| formula | space group | method | imaginary part of the interband dielectric function at 0.5 eV |
|---|---|---|---|
| W₆TiSi₂ | P6̄2m | ML-DFT (r2SCAN) | 76 |
| TiNi4Pd | F-43m | ML-DFT (r2SCAN) | 97 |
| Sr₂Pd₃ZnSb₄ | P4̄m2 | ML-DFT (r2SCAN) | 63 |
| LuNiAg₂ | Cmcm | ML-DFT (r2SCAN) | 58 |
| V₃CuC₂ | P6₃/mmc | ML-DFT (r2SCAN) | 73 |
| HfRh₆Al₅ | Cmmm | ML-DFT (r2SCAN) | 36.9 |
| ordered Sr₀.₅Ca₀.₅Mg | Fm3̄m | ML-DFT (r2SCAN) | 40.9 |
| V2Ge2BP3Au4 | P63/mmc | ML-DFT (r2SCAN) | 51 |
| NbCoRuRh | Pmmm | ML-DFT (r2SCAN) | 63 |
| Rb₂Bi₃ | P4/mbm | ML-r²SCAN+rVV10 | 26.4 |
| PbV₇O₁₂ | Im3̄ | ML-r²SCAN+U | 11.9 |
| Al₂IrTiIn₄ | Amm2 | ML-DFT (r2SCAN) | 41.1 |